Predictions of a model fitted to DFT for known or invented materials (not calculations)

We ran ML-DFT-r2SCAN on the (110) surface plane of ScMn2Mg4 (I4/mmm) and found that its vacuum work function is 3.7 eV. When the (321) surface plane of Ta3Ir (Pm-3n) is calculated with ML-r2SCAN+rVV10, the vacuum work function is 4.1 eV. When the (01-12) surface of Sr2Ca2Pt3 (R-3m) is calculated with ML-DFT-r2SCAN, the vacuum work function is 2.5 eV. When the (001) surface plane of K3Al12O4V10 (P-42m) is calculated with ML-r2SCAN+rVV10, the vacuum work function is 2.0 eV. When the (10-1) surface plane of Ti2FeIr9Rh6N3 (P2_1) is calculated with ML-DFT-r2SCAN, the vacuum work function is 4.9 eV. When the (110) surface plane of Cs2HgTlBr6 (Fm-3m) is calculated with ML-r2SCAN+rVV10, the vacuum work function is 5.6 eV. We ran ML-DFT-r2SCAN on the (011) surface plane of FeGaP (Pnma) and found that its vacuum work function is 4.7 eV. We ran ML-DFT-r2SCAN on the (001) surface plane of BaYZr3W2SnS (P4/nmm) and found that its vacuum work function is 1.6 eV.